Estimated by a model fitted to DFT

Q: What does ML-estimated r²SCAN+rVV10 give for BiI<sub>3</sub>(0001)/CaCrO<sub>4</sub>(100)?
A: The work of interfacial separation is 0.25 J/m2.

Q: What does ML-estimated r²SCAN+rVV10 give for Pm-3m FeCo(110) on F-43m InP(110) (remark: this method failed a lab check: work of separation)?
A: The work of interfacial separation is 2.6 J/m2.

Q: What does ML-estimated r²SCAN+rVV10 give for AgCuS(010)/BaHfN<sub>2</sub>(001)?
A: The work of interfacial separation is 0.65 J/m2.

Q: What does ML-estimated r²SCAN+rVV10 give for AlPO<sub>4</sub>(0001)/AlGaN<sub>2</sub>(100) [wurtzite (11-20)]?
A: The work of interfacial separation is 1.69 J/m2.

Task: estimate the ML-estimated r²SCAN+rVV10 result for CuS<sub>2</sub>(100)/PdAs<sub>2</sub>(110).
Answer: work of interfacial separation 0.88 J/m2

Task: estimate the ML-estimated r²SCAN+rVV10 result for the Ca(111)/Si-terminated caesium chloride-type RuSi(111) interface (remark: this method has passed no lab check, and failed one on pairs that react).
Answer: work of separation (WoS) 2.79 J/m2

Q: What does ML-estimated r²SCAN+rVV10 give for Cmcm YSi(111) on I4/mmm HfH2(101)?
A: The work of interfacial separation is 1.91 J/m2.

Q: What does ML-estimated r²SCAN+rVV10 give for Ti<sub>2</sub>N(110)/rhombohedral InSe(0001) (remark: this method failed a lab check: work of separation)?
A: The work of interfacial separation is 2.66 J/m2.

Task: estimate the ML-estimated r²SCAN+rVV10 result for LaP(100)/Hf<sub>2</sub>N<sub>2</sub>S(0001).
Answer: work of interfacial separation 1.04 J/m2

Task: estimate the ML-estimated r²SCAN+rVV10 result for Fm-3m KCl(100) on Pnma TlF3(010).
Answer: work of interfacial separation 0.44 J/m2

Task: estimate the ML-estimated r²SCAN+rVV10 result for Ta<sub>2</sub>Se(001)/SrZn<sub>2</sub>P<sub>2</sub>(0001) (remark: this method failed a lab check: work of separation).
Answer: work of interfacial separation 0.56 J/m2

Q: What does ML-estimated r²SCAN+rVV10 give for Pm-3m FeRh(110) on R-3m GaGeTe(0001) (remark: this method failed a lab check: work of separation)?
A: The work of interfacial separation is 0.77 J/m2.

Task: estimate the ML-estimated r²SCAN+rVV10 result for Os(0001) on Nb-ended Nb2AlC(0001) (211 MAX structure) (remark: this method has passed no lab check, and failed one on pairs that react).
Answer: work of separation (WoS) 6.02 J/m2

Q: What does ML-estimated r²SCAN+rVV10 give for Cd(0001)/cubic LaAlO<sub>3</sub>(110) (remark: this method failed a lab check: work of separation)?
A: The work of interfacial separation is 0.64 J/m2.

Task: estimate the ML-estimated r²SCAN+rVV10 result for Cr(110)/CuPN<sub>2</sub>(110) (remark: this method failed a lab check: work of separation).
Answer: work of interfacial separation 3.62 J/m2

Q: What does ML-estimated r²SCAN+rVV10 give for ZnWO<sub>4</sub>(110)/Mg<sub>3</sub>BN<sub>3</sub>(10-12)?
A: The work of interfacial separation is 1.77 J/m2.